Surrogate-model predictions

According to surrogate r²SCAN+rVV10, BaHCl(101) (P4/nmm) deposited on Y₂Si₂O₇(110) (C2/m) has a work of separation of 0.71 J/m².
At the surrogate r²SCAN+rVV10 level, Nb₃S₄(101̄0) (P6₃/m) deposited on BaHCl(001) (P4/nmm) (remark: this method failed a lab check: work of separation) shows a work of separation of 0.58 J/m².
At the surrogate r²SCAN+rVV10 level, TaRu(101) (P4/mmm) deposited on KH(100) (Fm3̄m) (remark: this method failed a lab check: work of separation) shows a work of separation of 1.15 J/m².
According to surrogate r²SCAN+rVV10, ZnAs(010) (Pbca) deposited on Sm₂O₂S(011̄1) (P3̄m1) has a work of separation of 0.65 J/m².
According to surrogate r²SCAN+rVV10, TiAl(001) (P4/mmm) deposited on TiAl₃(101) (I4/mmm) has a work of separation of 3.79 J/m².
According to surrogate r²SCAN+rVV10, Fd-3m HfMo2(111) on Pm-3m KHgF3(110) (remark: this method failed a lab check: work of separation) has a work of separation of 4 J/m².
According to surrogate r²SCAN+rVV10, Fm-3m Cu(111) on Pm-3m Fe4N(100) has a work of separation of 3.55 J/m².
According to surrogate r²SCAN+rVV10, NbB₂(0001) (P6/mmm) deposited on CaCd₂Sb₂(0001) (P3̄m1) (remark: this method failed a lab check: work of separation) has a work of separation of 2.53 J/m².
At the surrogate r²SCAN+rVV10 level, KInTe₂(100) (I4/mcm) deposited on Ge₂Sb₂Te₅(0001) (P3̄m1) shows a work of separation of 0.24 J/m².
At the surrogate r²SCAN+rVV10 level, La(0001) (P6₃/mmc) deposited on TaN(101̄0) (P6̄m2) shows a work of separation of 2.71 J/m².
At the surrogate r²SCAN+rVV10 level, LuRh₂(110) (Fd3̄m) deposited on Bi₂Ru₂O₇(110) (Fd3̄m) shows a work of separation of 3.63 J/m².
At the surrogate r²SCAN+rVV10 level, P43212 Y2Ge2O7(001) on F-43m CdTe(110) shows a work of separation of 0.67 J/m².
At the surrogate r²SCAN+rVV10 level, AcH₂(110) (Fm3̄m) deposited on PbF₂(110) (Fm3̄m) (remark: this method failed a lab check: work of separation) shows a work of separation of 1.54 J/m².
According to surrogate r²SCAN+rVV10, CaSnF₆(011̄2) (R3̄) deposited on NiSi₃P₄(101) (I4̄2m) has a work of separation of 0.58 J/m².
According to surrogate r²SCAN+rVV10, HfMo₂(111) (Fd3̄m) deposited on Ge₄As₂Te₇(0001) (R3̄m) (remark: this method failed a lab check: work of separation) has a work of separation of 3.29 J/m².
According to surrogate r²SCAN+rVV10, Ni₃Se₂(101̄1) (R32) deposited on CdSe(100) (F4̄3m) (remark: this method failed a lab check: work of separation) has a work of separation of 0.98 J/m².